# Values estimated by a neural network for known or invented materials

ML-r2SCAN meta-GGA run on TaNi3S4 (P-43m) finished: K0 = 46.5 GPa
ML-r2SCAN+U run on CoFeIn2GaO7 (Pn-3m) finished: K0 = 186 GPa
ML-r2SCAN meta-GGA run on AuGeO3 (Cmmm) finished: K0 = 139 GPa
ML-r2SCAN+U run on ZrVAsO6 (C2/c) finished: K0 = 186 GPa
ML-DFT (PBEsol) run on Nb6ZnCuNi5Ir3 (P4/mmm) finished: K0 = 231 GPa
ML-r2SCAN+rVV10 run on Y5Sc4Ga4 (P-62m) finished: K0 = 65 GPa
ML-DFT (PBEsol) run on Ni7Ga (I4/mmm) finished: K0 = 220 GPa
ML-r2SCAN+rVV10 run on ZnLa2S4 (Fd-3m) finished: K0 = 64 GPa
ML-r2SCAN meta-GGA run on K8Ba4Y4Se11TeI3Cl (P2_1/m) finished: K0 = 28.2 GPa
ML-r2SCAN+rVV10 run on Ge16Te12S7 (C2/m) finished: K0 = 35.0 GPa
ML-r2SCAN meta-GGA run on SrNiTe3 (Pm-3m) finished: K0 = 54 GPa
ML-r2SCAN+rVV10 run on Ca15Y2ErTe12Se6 (C222) finished: K0 = 47.3 GPa
ML-r2SCAN meta-GGA run on Hf14Al42Ga7Au (P422) finished: K0 = 114 GPa
ML-r2SCAN meta-GGA run on V4MoOs (Cmmm) finished: K0 = 259 GPa
ML-r2SCAN+U run on Mg3Ti2O6 (C2/m) finished: K0 = 160 GPa
ML-r2SCAN+rVV10 run on Mg4GeS5 (I-4c2) finished: K0 = 56 GPa
ML-r2SCAN+rVV10 run on RhSb2 (C2/m) finished: K0 = 117 GPa
ML-r2SCAN meta-GGA run on Na4B5C5 (Ima2) finished: K0 = 118 GPa
ML-r2SCAN+rVV10 run on RbTl3I4 (P2_1/c) finished: K0 = 15.6 GPa
ML-r2SCAN+rVV10 run on La3Pd7Au2 (Cmmm) finished: K0 = 123 GPa
ML-r2SCAN meta-GGA run on Hf4TiZn5 (P-3m1) finished: K0 = 120 GPa
ML-r2SCAN meta-GGA run on Zn2Hf4Ge3 (P-3) finished: K0 = 129 GPa
ML-r2SCAN meta-GGA run on K4AlGaTe3S2 (C2/m) finished: K0 = 16.9 GPa
ML-r2SCAN+rVV10 run on Zn3Ga6Si2Se14 (P2_1/m) finished: K0 = 32.4 GPa